Machine-learning estimates (not calculations)

According to ML-r2SCAN with HSE06's shift, amorphous 98SiO2·2K2O (remark: a learned potential made the glass; this method failed a lab check) has a predicted E_Tauc of 7.8 eV.

At the ML-r2SCAN with HSE06's shift level, a-Si0.92Ba0.08O0.96N0.64 (remark: a learned potential made the glass; this method failed a lab check) shows a predicted E_Tauc of 5.1 eV.

According to ML-r2SCAN with HSE06's shift, amorphous Si50La32Zr18 oxide (remark: a learned potential made the glass; this method failed a lab check) has a predicted E_Tauc of 5.9 eV.

At the ML-r2SCAN with HSE06's shift level, amorphous 43.7GeO2·35.6TeO2·14.9La2O3·5.7HfO2 (remark: a learned potential made the glass; this method failed a lab check) shows a predicted E_Tauc of 4.2 eV.

According to ML-r2SCAN with HSE06's shift, a-Sn6Ge22Te72 (remark: a learned potential made the glass; this method failed a lab check) has a predicted E_Tauc of 0.4 eV.

According to ML-r2SCAN with HSE06's shift, amorphous Hf37Ta33Co30 oxynitride with 21% N (remark: a learned potential made the glass; this method failed a lab check) has a predicted E_Tauc of 3.7 eV.

According to ML-r2SCAN with HSE06's shift, amorphous As68Sn20W12 oxide (remark: a learned potential made the glass; this method failed a lab check) has a predicted E_Tauc of 4.0 eV.

According to ML-r2SCAN with HSE06's shift, a-SiHfOxNy (Si:Hf = 53:47, O:N = 15:85) (remark: a learned potential made the glass; this method failed a lab check) has a predicted E_Tauc of 3.5 eV.

At the ML-r2SCAN with HSE06's shift level, a-Al0.42Nb0.41Si0.17O1.71N0.19 (remark: a learned potential made the glass; this method failed a lab check) shows a predicted E_Tauc of 4.0 eV.

At the ML-r2SCAN with HSE06's shift level, amorphous Al52Hf48 oxynitride with 13% N (remark: a learned potential made the glass; this method failed a lab check) shows a predicted E_Tauc of 4.6 eV.

At the ML-r2SCAN with HSE06's shift level, a-Ge44Te25Se31 (remark: a learned potential made the glass; this method failed a lab check) shows a predicted E_Tauc of 0.7 eV.

At the ML-r2SCAN with HSE06's shift level, amorphous 77Ta2O5·23Y2O3 (remark: a learned potential made the glass; this method failed a lab check) shows a predicted E_Tauc of 4.8 eV.

According to ML-r2SCAN with HSE06's shift, a-Ba0.45Al0.34Y0.21O0.747N0.352 (remark: a learned potential made the glass; this method failed a lab check) has a predicted E_Tauc of 3.1 eV.

According to ML-r2SCAN with HSE06's shift, amorphous Ge19Te45Se36 (remark: a learned potential made the glass; this method failed a lab check) has a predicted E_Tauc of 0.9 eV.

According to ML-r2SCAN with HSE06's shift, amorphous 37.9Ta2O5·53.8ZnO·8.3TiO2 (remark: a learned potential made the glass; this method failed a lab check) has a predicted E_Tauc of 4.6 eV.

According to ML-r2SCAN with HSE06's shift, a-Si0.78Zr0.22O0.412N1.059 (remark: a learned potential made the glass; this method failed a lab check) has a predicted E_Tauc of 3.6 eV.

At the ML-r2SCAN with HSE06's shift level, a-Si0.98Al0.02O0.526N0.976 (remark: a learned potential made the glass; this method failed a lab check) shows a predicted E_Tauc of 4.9 eV.

At the ML-r2SCAN with HSE06's shift level, amorphous 67SiO2·33HfO2 (remark: a learned potential made the glass; this method failed a lab check) shows a predicted E_Tauc of 6.2 eV.

At the ML-r2SCAN with HSE06's shift level, a-Al0.86Sc0.14O0.6N0.6 (remark: a learned potential made the glass; this method failed a lab check) shows a predicted E_Tauc of 4.3 eV.

According to ML-r2SCAN with HSE06's shift, a-Si0.7B0.3O0.381N0.979 (remark: a learned potential made the glass; this method failed a lab check) has a predicted E_Tauc of 4.6 eV.

According to ML-r2SCAN with HSE06's shift, amorphous Al52Nb26Sr22 oxide (remark: a learned potential made the glass; this method failed a lab check) has a predicted E_Tauc of 4.8 eV.

According to ML-r2SCAN with HSE06's shift, a-Si0.52Hf0.48O1.66N0.226 (remark: a learned potential made the glass; this method failed a lab check) has a predicted E_Tauc of 4.9 eV.

At the ML-r2SCAN with HSE06's shift level, a-Si0.5Hf0.26Y0.13B0.11O0.92N0.64 (remark: a learned potential made the glass; this method failed a lab check) shows a predicted E_Tauc of 4.2 eV.

According to ML-r2SCAN with HSE06's shift, amorphous 68.5B2O3·11.7Al2O3·19.8ZnO (remark: a learned potential made the glass; this method failed a lab check) has a predicted E_Tauc of 6.4 eV.